formula & space group & system & theory & activation barrier for hopping [eV] \\
\hline
Ni3Te2I2O8 & I4/mmm, no. 139 & diffusion of interstitial tellurium, ion charge: 3, path: the easiest & ML-r²SCAN+U on a learned potential's paths & 0.76 \\
Cu6GeAsS8 & I-4, no. 82 & copper vacancy (V(Cu)) diffusion, path: the easiest & ML-r²SCAN on a learned potential's paths & 0.81 \\
PdBiOTe & P4/nmm, no. 129 & diffusion of interstitial palladium, ion charge: 1, path: the easiest & ML-HSE06 on a learned potential's paths & 0.32 \\
Si2InSr & I-42d, no. 122 & diffusion of interstitial strontium, path: the easiest & ML-r²SCAN on a learned potential's paths & 0.41 \\
YAsSe3 & P2/m, no. 10 & diffusion of interstitial selenium, path: the easiest & ML-r²SCAN+rVV10 on a learned potential's paths & 0.47 \\
W2NiO6 & C2/m, no. 12 & diffusion of interstitial tungsten, ion charge: 1, path: the easiest & ML-r²SCAN on a learned potential's paths & 1.73 \\
Ba2Ta6O21Mo2 & C2/m, no. 12 & barium vacancy (V(Ba)) diffusion, ion charge: 2, path: the easiest & ML-HSE06 on a learned potential's paths & 3.35 \\
CaAl2O4 & Pnma & Ca migration by the interstitial mechanism, charge: 2, path: the easiest & ML-r²SCAN on a learned potential's paths & 2.50 \\